Output of a DFT surrogate for known or invented materials (not first-principles results).

a-Hf0.45Y0.43Ti0.12O1.785 | ML-r²SCAN+rVV10 (remark: a learned potential made the glass) | gravimetric density: 7.08 g/cm^3
Al17Mo56Na27 amorphous alloy | ML-DFT-r2SCAN (remark: a learned potential made the glass) | gravimetric density: 5.49 g/cm^3
a-Si0.88Mg0.12OxNy (N/(N+O) = 0.63) | ML-r²SCAN+rVV10 (remark: a learned potential made the glass) | gravimetric density: 2.86 g/cm^3
B25Ta58Zr17 amorphous alloy | ML-DFT-r2SCAN (remark: a learned potential made the glass) | gravimetric density: 12.71 g/cm^3